Predictions of a model fitted to DFT for materials that may not exist.

- rhombohedral iridium sesquioxide (Ir2O3) (space group R-3): ML-HSE06+D3 estimated band-gap energy 2.33 eV
- rhombohedral Ca6GeO7 (space group R-3): ML-r²SCAN, quasi-harmonic to first order r²SCAN orientation-averaged coefficient of linear thermal expansion at room temperature 14.3 10⁻⁶/K
- Si49C36H15 glass (at.%, density 2.428 g/cm³): ML-r2SCAN (remark: a learned potential made the glass) DC dielectric constant 11.3
- BAs (110)–LaPt2 interface: ML-r²SCAN with HSE06 band edges (remark: this method failed a lab check) n-type Schottky barrier 1.50 eV
- Sc12Fe3Te3Se10 (space group P6mm): ML-r²SCAN, from the Fermi surface mean plasma frequency 0.98 eV
- hexagonal rhenium nitride Re2N (0001) surface (space group P63/mmc): ML-PBEsol work function Φ 5.88 eV
- Ba3Sc on amorphous HfSiO4 with 4.5 O/nm² between them: ML-r2SCAN (remark: a learned potential made the glass; this method failed a lab check) effective workfunction Φ_eff 3.57 eV
- trigonal Sc4As2S3 (0001) surface (space group P-3m1), from the bulk band edges: ML-r²SCAN+rVV10 ionization potential 6.25 eV
- trigonal Hg3TiS2F6 (0001) surface (space group P-3m1), from the bulk band edges: ML-HSE06 ionization potential 8.35 eV
- rock-salt LiI (110) covered by TaN (11-20) (P-62m): ML-r²SCAN+rVV10 (remark: this method failed a lab check) ideal work of separation (W_sep) 0.40 J/m2
- bilayer TaSe2Br2: ML-r²SCAN+rVV10 (remark: this method failed a lab check) work of adhesion (Wad) 0.231 J/m2
- cubic ordered In0.75Ga0.25As (space group P-43m), Na_i: an ML model of the study of a defect (r²SCAN+rVV10, against HSE06's band edges) (remark: further charges may be stable) ΔHf of the defect at EF = E_VBM + Eg/2 in its most favorable growth limit 0.30 eV